Estimates, from a fitted model

# ML-estimated bulk modulus [gigapascals]
CsReO3 = 118
CaSiS3 = 41.7
CsIr2O6 = 125
V0.92Cr0.08 = 170
Ba2HgBr5Cl = 26.2
Cs2Mn3P4O14 = 43.3
K50O2 (P-4n2) = 3.74
LaFeAsO0.97F0.03 = 87
La2In0.5Yb0.5Bi2 = 53
CeScSe3 (Pnma) = 71
Co0.3Cu0.7 = 147
MnCdP = 66
CeSiSe4 = 42.7
Sn7Os3 = 130
Al2Ag2As2S7 = 29.9
Sn3Bi5 = 41.4